A fitted model's guesses for materials that may not exist (not simulated directly)

Within ML-HSE06 + spin-orbit coupling, the junction between In0.125Al0.5625Ga0.3125N and In0.0625Al0.8125Ga0.125N on a (0001) GaN substrate (remark: this method failed a lab check) is found to have a CBO (In0.0625Al0.8125Ga0.125N relative to In0.125Al0.5625Ga0.3125N) of 0.56 eV. In0.6875Ga0.3125As/In0.875Al0.125As0.4375P0.5625 on In0.25Ga0.75As(001) was studied in ML-HSE06 + spin-orbit coupling (remark: this method failed a lab check), where its CBO (In0.875Al0.125As0.4375P0.5625 relative to In0.6875Ga0.3125As) equals 0.36 eV. Within ML-HSE06 + spin-orbit coupling, the junction between In0.75Al0.25As0.625P0.375 and In0.25Al0.5625Ga0.1875As on a (001) GaAs substrate (remark: this method failed a lab check) is found to have a CBO (In0.25Al0.5625Ga0.1875As relative to In0.75Al0.25As0.625P0.375) of 0.37 eV. the junction between GaSb and InPSb (31.25% Sb) on a (001) InP substrate was studied in ML-HSE06 + spin-orbit coupling (remark: this method failed a lab check), where its CBO (InP0.6875Sb0.3125 relative to GaSb) equals -0.63 eV. the junction between In0.4375Ga0.5625As0.5Sb0.5 and GaAsSb (56.25% Sb) on a (001) GaSb substrate was studied in ML-HSE06 + spin-orbit coupling (remark: this method failed a lab check), where its CBO (GaAs0.4375Sb0.5625 relative to In0.4375Ga0.5625As0.5Sb0.5) equals 0.10 eV. Within ML-HSE06 + spin-orbit coupling, the junction between In0.9375Al0.0625As0.875Sb0.125 and SiGe (81.25% Ge) on a (110) AlAs substrate (remark: this method failed a lab check) is found to have a CBO (Si0.1875Ge0.8125 relative to In0.9375Al0.0625As0.875Sb0.125) of 0.47 eV. Within ML-HSE06 + spin-orbit coupling, Si0.875Sn0.125/Hg0.1875Zn0.375Mg0.4375S on GaAs(001) (remark: this method failed a lab check) is found to have a CBO (Hg0.1875Zn0.375Mg0.4375S relative to Si0.875Sn0.125) of 0.09 eV. the junction between InAlP (62.5% In) and AlGaAs (87.5% Al) on a (001) GaAs0.875Sb0.125 substrate was studied in ML-HSE06 + spin-orbit coupling (remark: this method failed a lab check), where its CBO (Al0.875Ga0.125As relative to In0.625Al0.375P) equals -0.11 eV. the junction between In0.1875Ga0.8125As0.5625P0.4375 and SiGe (25% Ge) on a (001) Si substrate was studied in ML-HSE06 + spin-orbit coupling (remark: this method failed a lab check), where its CBO (Si0.75Ge0.25 relative to In0.1875Ga0.8125As0.5625P0.4375) equals -0.28 eV. Within ML-HSE06 + spin-orbit coupling, Zn0.25Cd0.5Mg0.25Se/MgSe0.9375Te0.0625 on CdS(001) (remark: this method failed a lab check) is found to have a CBO (MgSe0.9375Te0.0625 relative to Zn0.25Cd0.5Mg0.25Se) of 0.83 eV. Within ML-HSE06 + spin-orbit coupling, the junction between ZnMgSe (75% Zn) and GaAsSb (81.25% Sb) on a (001) InP substrate (remark: this method failed a lab check) is found to have a CBO (GaAs0.1875Sb0.8125 relative to Zn0.75Mg0.25Se) of 0.08 eV. Within ML-HSE06 + spin-orbit coupling, Al0.4375Ga0.5625As/In0.375Ga0.625As on AlP(001) (remark: this method failed a lab check) is found to have a CBO (In0.375Ga0.625As relative to Al0.4375Ga0.5625As) of -0.40 eV.